ML estimates (not simulated directly):

crystal & symmetry & theory & Drude plasma energy ħΩ_p [eV] \\
\hline
Au$_{2}$PtZn$_{3}$ & Cmmm, no. 65 & ML-r²SCAN & 7.87 \\